Surrogate-model predictions

Q: What does ML-predicted r2SCAN+rVV10 give for I4/mmm In(110) on I-42d SiO2(101) (remark: this method failed a lab check: work of separation)?
A: The work of separation is 1.5 J m-2.

Q: What does ML-predicted r2SCAN+rVV10 give for hexagonal NbSi2(10-10) on top of cubic TiIr3(110)?
A: The work of separation is 5.8 J m-2.

Task: estimate the ML-predicted r2SCAN+rVV10 result for pyrochlore Bi2Ir2O7(100) on top of hexagonal AlN(11-20) (remark: this method failed a lab check: work of separation).
Answer: work of separation 2.1 J m-2

Task: estimate the ML-predicted r2SCAN+rVV10 result for hexagonal WSe2(0001) on top of rhombohedral CrI3(0001).
Answer: work of separation 0.2 J m-2